# Neural-network predictions for materials that may not exist

compound & space group & theory & result \\
\hline
LuIrPd & Pnma & ML-r2SCAN & reflectivity at 450 nm 53.5 % \\
Sr2Re6Se11 & R-3c & ML-r2SCAN shifted to the HSE06 gap & lowest photon energy with direct absorption coefficient α_dir ≥ 1 μm⁻¹ 1.95 eV \\